ML estimates for real and hypothetical materials (not first-principles results)

[ML-r²SCAN+rVV10] YHIBr [R3m]: electron band mass = 1.25 m_0
[ML-DFT-r2SCAN] Lu11Y5O24 [C2]: electron band mass = 0.51 m_0